Estimates, from a fitted model

For each compound: ML-estimated thermal conductivity k [W/(cm K)]; ML-estimated melting point [K]; ML-estimated thermal expansion coefficient α [10⁻⁶/K]; ML-estimated bulk modulus [GPa]; ML-estimated characteristic Debye temperature [K]
Ti0.93Zr0.07C: 0.36 3217 8.1 239 900
K₂Ag₄BiI₉: 0.0018 669 32.3 14.2 110
Li₃InP₂: 0.054 1278 16.8 45.8 440
Na₂NiO₃: 0.053 1144 16.8 92 500
RbLaZr₂O₆: 0.028 2472 8.1 134 490
Hf₅TaGaCoSn₄: 0.064 1815 9.8 129 280
PrHo₃O₆: 0.030 2511 8.9 151 390
ZnSnAs1.1P0.9: 0.034 1100 7.4 66 310
Y₀.₈₅I₀.₁₅Cl₃: 0.013 811 22.8 18.2 180
Sm₀.₀₁Yb₀.₉₉VS₄: 0.018 1371 11.4 55 250
YbCd₂Bi₂: 0.020 878 16.4 43.5 140
RbBaF3: 0.019 1299 22.9 38.0 240
KY(WS₄)₂: 0.016 1164 16.6 27.1 190
Zn₀.₈Bi₀.₂: 0.18 502 16.8 47.7 180
Hf₀.₀₂₅Nb₀.₈₀₇B₂: 0.74 3196 6.9 276 850
ZnCo₆P₄: 0.065 1461 12.0 189 480